Ca2PrMg2Cu4Sb2As4 (space group R3m) by ML-r2SCAN => elastic modulus c12 51 GPa